Approximate values: calculated results with some random noise added.

The table lists the approximate r2SCAN+rVV10 with HSE06 band edges hole barrier from the lower sheet into the upper for InSe on GeH (remark: this method failed a lab check: barrier for holes) as 1.31 eV.
With approximate r2SCAN (Ansatz, unrelaxed, k points: 2), the segregation energy from the bulk for B for Ge in plane 2 (site 2, with 4 Ge as neighbours) at a contact of amorphous Ti0.50Ge0.50 on Ge, sample 1 is 0.04 eV.
Here the migration barrier (in all three dimensions) for diffusion of interstitial P in zinc-blende ZnS (#216, -1 charge state) is given by approximate HSE06 as 1.30 eV.
For vacancy-mediated F diffusion on the O sublattice in zircon-type HfSiO4 (#141, +3 charge state) (remark: The guest and the vacancy have formal charges of one sign, so they may repel, and be kept together only by the definition; The r2SCAN search in 324 sites also met a path whose top is at only about 1.7 eV), the top of the highest hop in which the guest moves expected from approximate HSE06 is about 2.3 eV.
Property: electron barrier from the lower sheet into the upper; system: a bilayer with BiClTe on top of HfNCl; approximate r2SCAN+rVV10 with HSE06 band edges value: -0.30 eV.
The predicted lowest energy found relative to the nearest pair (charge +1, 3.57 Å apart) for Al on Hf's site next to a vacancy of O in monoclinic HfO2 (P21/c), using approximate r²SCAN, is 0.84 eV.
What does approximate r2SCAN+rVV10 give for the unrelaxed work of separation of the ZrC(100)/1L WSe2 contact? 0.40 J/m².
